Q: What does ML-DFT-r2SCAN give for AlMg3Nb12 in Pmmm?
A: The formation energy per atom is 0.03 eV per atom.

Q: What does ML-r2SCAN+rVV10 give for Al2CuNb2 in Immm?
A: The formation energy per atom is -0.35 eV per atom.